These calculated values have been blurred a little, so none is exact.

The lowest calculated energy vs. the NN pair (charge -1, separation 4.74 Å) for the O-N pair (O_S–N_S) in 2H-tungsten disulphide (P63/mmc), according to approximate r²SCAN, is about 0.14 eV.
The E_b (neutral pair from neutral constituents, positive if bound) that approximate HSE assigns to the Li-Sn pair (Li_i–Sn_Si) in Si (elemental silicon) is -0.06 eV.
Entry for Se for Si in plane 3 (site 1, with 3 Ge and 1 Si as neighbours) at a contact of amorphous Ti0.33(Si,Ge)0.67 on Si0.5Ge0.5, sample 4: approximate r2SCAN (VASP, relaxed, k points: 4) energy change on segregation from the bulk = about -1.06 eV.
With exchange and correlation described by approximate HSE, the E_b (E_F at the CBM, positive if bound) for the vacancy-Si pair (V_N–Si_Al) in AlN (aluminium nitride) (remark: Si_Al–v_N(-4) may not be converged) is 2.7 eV.
Estimated dopant–vacancy binding energy (positive for a bound pair) for the Mo–vacancy pair moving on the Pt sublattice in Pt (platinum) (approximate r²SCAN): 0.1 eV.
If you need the E_seg per defect for a Σ3(112) tungsten grain boundary with oxygen segregated to interstitial site 1, approximate HSE06 (Ansatz, on a learned potential's structure, mesh ang: 32) gives -1.43 eV.
As for the F-F pair (F_O–F_O) in alpha-quartz silicon dioxide (P3221), the metastable trap level E_t − E_v (2+/+) with approximate r²SCAN comes out at about 3.71 eV.
Estimated lowest calculated energy vs. the NN pair (charge 0, separation 4.7 Å) for the Zn-S pair (Zn_Ga–S_As) in GaAs (gallium(III) arsenide) (approximate r²SCAN): 0.29 eV.
The E_b (S_C[+] + Sn_C[0] ⇌ (S_C–Sn_C)[+], positive if bound) that approximate HSE assigns to the Sn-S pair (Sn_C–S_C) in diamond (carbon) is about -0.58 eV.
As for a bilayer with ZrSe3 on top of InSe, the CBO (ZrSe3 relative to InSe) with approximate r2SCAN+rVV10 with HSE06 band edges comes out at -0.13 eV.
Based on approximate r2SCAN+rVV10 with HSE06 band edges, the VBO (MoSSe relative to MoTeS) for a bilayer with MoTeS on top of MoSSe (remark: this method failed a lab check: barrier for holes) is estimated at about 0.6 eV.
The short answer is that the approximate r2SCAN (Ansatz, on VASP's structure) change in electron Schottky barrier height for the selenium impurity occupying silicon site 1 in plane 2, surrounded by 4 Si, at an amorphous Ti0.50Si0.50 contact on silicon (sample 19) is -0.3 eV.
In the approximate r²SCAN description of F on O's site next to N on O's site in bixbyite In2O3 (Ia-3), the trap level E_t − E_v (4+/3+) is -0.4 eV.
